Pt3AgLa4 in P4/mmm was studied in ML-r2SCAN meta-GGA, where its energy of the lowest plasmon mode equals 11.0 eV.
Within ML-r2SCAN meta-GGA, SiMn2Se4 in Fd-3m is found to have an energy of the lowest plasmon mode of 16.5 eV.
AlCu2InLa in I-4m2 was studied in ML-r2SCAN meta-GGA, where its energy of the lowest plasmon mode equals 12.7 eV.
Ra2Au6Sn3 in P4mm was studied in ML-r2SCAN meta-GGA, where its energy of the lowest plasmon mode equals 10.2 eV.
Within ML-r2SCAN meta-GGA, TaPt7 in P6/mmm is found to have an energy of the lowest plasmon mode of 22.6 eV.
Zn3TlPt in C2/c was studied in ML-r2SCAN meta-GGA, where its energy of the lowest plasmon mode equals 12.1 eV.
PtIrTh in P-62m was studied in ML-r2SCAN meta-GGA, where its energy of the lowest plasmon mode equals 13.0 eV.
Within ML-r2SCAN meta-GGA, TiHfMn2 in Fm-3m is found to have an energy of the lowest plasmon mode of 15.5 eV.
IrLa4PS2 in P2/m was studied in ML-r²SCAN+rVV10, where its energy of the lowest plasmon mode equals 11.9 eV.
Within ML-r2SCAN meta-GGA, FeSi3 in Imma is found to have an energy of the lowest plasmon mode of 20.7 eV.
Within ML-r2SCAN meta-GGA, Ga6SeS2 in C2/m is found to have an energy of the lowest plasmon mode of 16.0 eV.
Within ML-r2SCAN meta-GGA, ZnPdMg2 in P63/mmc is found to have an energy of the lowest plasmon mode of 11.1 eV.